At the ML-r2SCAN+rVV10 with HSE06 band edges level, a film of Bi(0001) on In2O3(11−20) (corundum structure) shows an electron barrier height of -0.42 eV.
At the ML-r2SCAN meta-GGA level, a V(Zr)^× center in ZrCdTe [No. 129] (Zr-rich) shows a defect formation energy of 1.44 eV.
According to ML-DFT (PBEsol), Zn2CoRh2Si [No. 63] has a bulk elastic modulus of 206 GPa.
According to ML-r2SCAN+rVV10 with HSE06 band edges, monolayer BiOI on graphite (remark: this method failed a lab check) has an electron barrier height of -0.15 eV.
According to ML-r2SCAN meta-GGA, a V(Au)^× center in RuAu3 [No. 136] (Au-rich) has a defect formation energy of 0.60 eV.
At the ML-DFT (PBEsol) level, the Ni2Ga5(103) surface [No. 139] shows a WF of 4.43 eV.
At the ML-r2SCAN+rVV10 level, Fm-3m Na2Se(110) on R-3m CaCN2(01-12) (remark: this method failed a lab check) shows a separation work of 0.51 J/m^2.
At the ML-r2SCAN+rVV10 level, a V(Ag)^× center in RbAgThSe3 [No. 63] (Ag-rich) shows a defect formation energy of 1.30 eV.